# Machine-learning estimates for known or invented materials

When Ba16SnGe3Au2 (I4mm) is calculated with ML-r²SCAN, the shear modulus is 9.7 GPa.